Estimates, from a fitted model

# ML-estimated atomic volume [Å³]
CuNa6P3O3: 18.5
SmLu3Si: 27
Zn2P2Pb2WO12: 13.3
Ba2Ga5Si5: 23
La3PPbO8: 15.2
Ca0.9955Pr0.003Ti0.85Zr0.15O3: 11.5
Ba3Tb2As4S16: 26
La2EuMn2P4: 22